Estimates, from a fitted model

For each compound: ML-estimated band gap [eV]; ML-estimated thermal conductivity [W/m·K]; ML-estimated linear thermal expansion coefficient [10⁻⁶/K]; ML-estimated formation enthalpy [eV/at.]; ML-estimated polycrystalline shear modulus [GPa]
AgAuO₂ [P2₁/c], 1.55 3.93 9.3 -0.13 21
BaIn₂Te₄, 1.52 0.75 16.2 -0.89 14
CsBaB5O9, 4.69 2.46 17.7 -2.77 20
Sn₀.₇₇Ca₀.₂₃S, 1.18 0.91 16.3 -0.91 24
Cs₄Se₅Yb₂, 2.06 0.74 22.6 -1.71 12
CaNb4O11 [P6322], 3.75 2.76 6.5 -3.00 49
NaCr0.2Nb1.8PS10, 1.49 1.52 18.7 -0.75 13
BaO₅SrY₂, 4.96 1.63 11.7 -3.54 60
As₂B₁₂Cd₃O₂₈Zr, 5.00 3.26 5.5 -2.43 53
Eu₁.₄Sr₀.₆Si₅N₈ [Pmn2₁], 2.90 7.6 5.1 -1.43 100
BiRb, 0.21 0.86 33.0 -0.44 7.0
CdPt₀.₂Sn₀.₈O₃, 2.59 2.63 10.1 -1.58 64
RbGdTe2, 2.32 1.38 18.3 -1.59 17
In₄S₇Sn, 1.95 1.11 12.7 -0.67 21
LiMg₀.₀₃Zn₀.₉₇Bi, 0.35 2.98 17.6 -0.34 24
Cs0.12Rb1.88S, 2.84 1.13 30.7 -1.26 7.6